Cu2Ge6Te8Pd5Au6 (I-4m2) | ML-DFT (r2SCAN) | resistivity ρ at 300 K 54 μΩ-cm